Estimated by a model fitted to DFT

| formula | system | functional | migration barrier [eV] |
|---|---|---|---|
| 4H-SiC | diffusion of carbon-site vanadium via carbon vacancies, charge state 0 | surrogate r²SCAN | 4.58 |